AuPb2/Si(111) Schottky junction, with O segregated at the interface by ML-r2SCAN with HSE06 band edges (remark: this method failed a lab check) → n-type SBH 0.71 eV
NiZrAs (Pnma) by ML-r2SCAN meta-GGA → intrinsic resistivity at 300 K 66 μΩ-cm
(010)-oriented Au4Cd13V3Cs surface (Cmcm) by ML-RPBE → adsorption energy of atomic oxygen at the GGA-RPBE level 0.66 eV
Ca3Si2O7 (P21/c) by ML-r2SCAN, quasi-harmonic to first order → mean linear thermal expansion coefficient at 300 K from r2SCAN 10.1 ppm/K
I impurity in Ir at T = 750 K by ML-r2SCAN meta-GGA → ΔG_seg (bulk → GB) -1.77 eV
monolayer phosphorene on Ga(010) by ML-r2SCAN+rVV10 with HSE06 band edges (remark: this method failed a lab check) → n-type SBH 0.56 eV
AuCu/4H-SiC(0001) Schottky junction by ML-r2SCAN with HSE06 band edges (remark: this method failed a lab check) → n-type SBH 1.63 eV
Li3NaSiO4 (I41/a), As substitutional on Si (As_Si), under the most favorable growth conditions for the defect by ML-r2SCAN with HSE06 band edges (remark: further charges may be stable) → defect formation energy at mid-gap 0.58 eV
Ru(0001) (P63/mmc)/Zr2Si(101) (I4/mcm) stack, fit 4 by ML-r2SCAN+rVV10 (remark: this method failed a lab check) → work of separation W_sep 4.28 J/m²
PdBa2Se3 (Immm) by ML-r2SCAN+rVV10 → compression modulus 47.9 GPa
Al4LuNaO8 (Immm) by ML-r2SCAN meta-GGA → average electron effective mass 0.42 m_0
BeCN2 (I-4m2), Li interstitial (Li_i) by ML-r2SCAN with HSE06 band edges (remark: further charges may be stable) → charge-state transition level (+1/0) referenced to the VBM 3.33 eV
(112)-oriented TaZn2Rh4Ge surface (P4/mmm) by ML-RPBE → adsorption energy of atomic hydrogen at the GGA-RPBE level -0.44 eV
PdCoFeO4 (Imma) by ML-r2SCAN+U → hole effective mass mp* 1.64 m_0
Mg9Zn2GaTe12 (Cm) by ML-HSEsol → enthalpy of formation -0.84 eV atom⁻¹
amorphous SiO2/HfO2 with a mixed-oxide dipole layer (75% Ag, 25% U) by ML-r2SCAN meta-GGA (remark: a learned potential made the glass; this method failed a lab check; the HfO2 is largely crystalline) → ΔVth -0.714 V
Al0.4375Ga0.5625N/Mg0.375Cd0.25Zn0.375O on In0.3125Al0.6875N(10−10) by ML-HSE06 + SOC (remark: this method failed a lab check) → conduction band offset (Mg0.375Cd0.25Zn0.375O relative to Al0.4375Ga0.5625N) -0.83 eV
amorphous As38Ge16Te46 by ML-r2SCAN with HSE06's shift (remark: a learned potential made the glass; this method failed a lab check) → predicted Tauc gap energy ET 0.69 eV
AlZnSeS (I212121), Zn vacancy (V_Zn) by ML-r2SCAN with HSE06 band edges (remark: further charges may be stable) → charge-state transition level (0/-1) referenced to the VBM 0.79 eV
InNi4Yb (F-43m) by ML-r2SCAN meta-GGA → intrinsic resistivity at 300 K 20.7 μΩ-cm
VCaSeO6 (P63mc) by ML-r2SCAN meta-GGA → hole effective mass mp* 8.4 m_0
In2Ti6O (Fm-3m) by ML-r2SCAN meta-GGA → compression modulus 126 GPa
a-Ti0.6Si0.4O2/monolayer WS2 stack by ML-r2SCAN with hybrid band edges (remark: a learned potential made the glass; this method failed a lab check) → conduction-edge offset (Ti0.6Si0.4O2 minus WS2) 0.61 eV
GaHgPS (R3m), migration of the Hg vacancy, ion charge: 2, path: the easiest by ML-r2SCAN+rVV10 on a learned potential's paths → E_mig 0.72 eV
amorphous Y66Si17Zr17 oxide by ML-r2SCAN+rVV10 (remark: a learned potential made the glass) → dens. 4.85 g/cm3
MgZnI4 (P21/c), (101) surface by ML-r2SCAN meta-GGA → IP 6.61 eV
RbAgCoBr4 (I-4) by ML-r2SCAN+U+rVV10 → predicted band gap 2.63 eV
(0001)-oriented Au17Sr2 surface (R-3m) by ML-r2SCAN+rVV10 → surface energy per unit area 1.11 J/m²
CaIn2HfO6 (R3) by ML-HSE06 hybrid DFT → high-frequency dielectric constant 3.86
MgScSiGe2Bi6 (P1) by ML-r2SCAN+rVV10 → predicted band gap 0.00 eV
GaAs0.0625P0.375Sb0.5625/Mg0.6875Zn0.3125Te heterostructure grown on ZnTe(001) by ML-HSE06 + SOC (remark: this method failed a lab check) → valence band offset (GaAs0.0625P0.375Sb0.5625 relative to Zn0.3125Mg0.6875Te) 0.95 eV
AlGaAs2(100) (P-4m2) [zincblende (110)] deposited on MnO(100) (Fm-3m) by ML-r2SCAN+rVV10 with HSE06 band edges → valence band offset (AlGaAs2 relative to MnO) 1.17 eV